# A fitted model's guesses for real and hypothetical materials

compound, space group, system, method, close anti-site pair energy [eV]
SeCu, R-3m, "Cu and Se on each other's sites, charge: 0", ML-r2SCAN, 2.17
hexagonal WCa₃, No. 194, "Ca–W antisite pair, charge: 0", ML-r2SCAN, 1.91